Machine-learning estimates, not calculations

[ML-estimated r2SCAN] SiO2, mobile interstitial Ga carrying total charge +1, α-quartz: diffusion barrier = 0.32 eV